Compound, Space group, Theory, Predicted energy gap [eV]
CrTi4Te8, C2/m, ML-HSE06, 0.00